the GaAs₀.₅₆₂₅P₀.₄₃₇₅/GaAs heterojunction grown on AlAs(001) was studied in ML-HSE06 + spin-orbit coupling, where its predicted bandgap of GaAs₀.₅₆₂₅P₀.₄₃₇₅ equals 1.63 eV.

Within ML-r²SCAN, SnCaTiO4 [I4mm] is found to have an effective mass of holes in the a–b plane of 0.55 m0.